Approximate values from a learned model for known or invented materials (not first-principles results):

| Crystal | Space group | Functional | Unscreened Drude plasma frequency ħω_p [eV] |
|---|---|---|---|
| Nb2ScSi2 | P4/mnc | ML-DFT-r2SCAN | 2.96 |